{"formula": "interface of KSbO3 with AgTaO3, (001) orientation, at the in-plane lattice constant of KTa0.25Sb0.75O3", "xc": "an ML model of a dielectric-dependent hybrid+SOC", "remark": "this method failed a lab check", "E_v(KSbO3) - E_v(AgTaO3) [eV]": -0.9}
{"formula": "interface of PbTiO3 with AgNb0.5Ta0.5O3, (001) orientation, at the in-plane lattice constant of SrTiO3", "xc": "an ML model of a dielectric-dependent hybrid+SOC", "remark": "this method failed a lab check", "E_v(PbTiO3) - E_v(AgTa0.5Nb0.5O3) [eV]": 0.4}
{"formula": "interface of β-In0.25Al0.75GaO3 with β-In0.5Al1.5O3, (010) orientation, at the in-plane lattice constant of β-Ga2O3", "xc": "an ML model of a dielectric-dependent hybrid+SOC", "remark": "this method failed a lab check", "E_v(β-Al0.75In0.25GaO3) - E_v(β-Al1.5In0.5O3) [eV]": 0.3}
{"formula": "interface of β-Ga1.75In0.25O3 with β-Ga1.25Al0.75O3, (001) orientation, at the in-plane lattice constant of β-Al1.5In0.5O3", "xc": "an ML model of a dielectric-dependent hybrid+SOC", "remark": "this method failed a lab check", "E_v(β-In0.25Ga1.75O3) - E_v(β-Al0.75Ga1.25O3) [eV]": 0.0}
{"formula": "interface of PbTiO3 with Ca0.5Pb0.5Sn0.5Ti0.5O3, (001) orientation, at the in-plane lattice constant of SrTiO3", "xc": "an ML model of a dielectric-dependent hybrid+SOC", "remark": "this method failed a lab check", "E_v(PbTiO3) - E_v(Ca0.5Pb0.5Sn0.5Ti0.5O3) [eV]": 0.0}
{"formula": "interface of SrTiO3 with Ba0.5Sr0.5Zr0.25Sn0.75O3, (001) orientation, at the in-plane lattice constant of KNbO3", "xc": "an ML model of a dielectric-dependent hybrid+SOC", "remark": "this method failed a lab check", "E_v(SrTiO3) - E_v(Ba0.5Sr0.5Zr0.25Sn0.75O3) [eV]": 0.9}
{"formula": "interface of Ba0.5Pb0.5Hf0.25Sn0.75O3 with Sr0.5Pb0.5Sn0.75Ti0.25O3, (001) orientation, at the in-plane lattice constant of KNbO3", "xc": "an ML model of a dielectric-dependent hybrid+SOC", "remark": "this method failed a lab check", "E_v(Ba0.5Pb0.5Hf0.25Sn0.75O3) - E_v(Sr0.5Pb0.5Sn0.75Ti0.25O3) [eV]": -0.4}
{"formula": "interface of LaIn0.5Sc0.5O3 with Pb0.5Ba0.5ZrO3, (001) orientation, at the in-plane lattice constant of SrTiO3", "xc": "an ML model of a dielectric-dependent hybrid+SOC", "remark": "this method failed a lab check", "E_v(LaSc0.5In0.5O3) - E_v(Ba0.5Pb0.5ZrO3) [eV]": -0.6}
{"formula": "interface of NaSbO3 with NaSb0.25Nb0.75O3, (001) orientation, at the in-plane lattice constant of GdScO3", "xc": "an ML model of a dielectric-dependent hybrid+SOC", "remark": "this method failed a lab check", "E_v(NaSbO3) - E_v(NaNb0.75Sb0.25O3) [eV]": -0.4}
{"formula": "interface of Na0.5K0.5SbO3 with Pb0.5Sr0.5HfO3, (001) orientation, at the in-plane lattice constant of KNbO3", "xc": "an ML model of a dielectric-dependent hybrid+SOC", "remark": "this method failed a lab check", "E_v(K0.5Na0.5SbO3) - E_v(Sr0.5Pb0.5HfO3) [eV]": -1.3}
{"formula": "interface of Ag0.5K0.5NbO3 with SrTi0.75Hf0.25O3, (001) orientation, at the in-plane lattice constant of Ba0.5Sr0.5HfO3", "xc": "an ML model of a dielectric-dependent hybrid+SOC", "remark": "this method failed a lab check", "E_v(K0.5Ag0.5NbO3) - E_v(SrHf0.25Ti0.75O3) [eV]": 0.2}
{"formula": "interface of K0.5Ag0.5Ta0.5Nb0.5O3 with CaTi0.75Zr0.25O3, (001) orientation, at the in-plane lattice constant of Ba0.5Sr0.5TiO3", "xc": "an ML model of a dielectric-dependent hybrid+SOC", "remark": "this method failed a lab check", "E_v(K0.5Ag0.5Ta0.5Nb0.5O3) - E_v(CaZr0.25Ti0.75O3) [eV]": 0.4}
{"formula": "interface of SrTi0.5Zr0.5O3 with Pb0.5Sr0.5TiO3, (001) orientation, at the in-plane lattice constant of KNbO3", "xc": "an ML model of a dielectric-dependent hybrid+SOC", "remark": "this method failed a lab check", "E_v(SrZr0.5Ti0.5O3) - E_v(Sr0.5Pb0.5TiO3) [eV]": -1.2}
{"formula": "K0.5Ag0.5NbO3/LaGaO3 on KTa0.5Nb0.5O3(001)", "xc": "an ML model of a dielectric-dependent hybrid+SOC", "remark": "this method failed a lab check", "E_v(K0.5Ag0.5NbO3) - E_v(LaGaO3) [eV]": 0.4}
{"formula": "interface of SrSn0.75Zr0.25O3 with Ba0.5Ca0.5Hf0.75Ge0.25O3, (001) orientation, at the in-plane lattice constant of SrTiO3", "xc": "an ML model of a dielectric-dependent hybrid+SOC", "remark": "this method failed a lab check", "E_v(SrZr0.25Sn0.75O3) - E_v(Ba0.5Ca0.5Hf0.75Ge0.25O3) [eV]": -0.3}
{"formula": "NaTaO3/Ba0.5Pb0.5HfO3 on GdScO3(001)", "xc": "an ML model of a dielectric-dependent hybrid+SOC", "remark": "this method failed a lab check", "E_v(NaTaO3) - E_v(Ba0.5Pb0.5HfO3) [eV]": -0.7}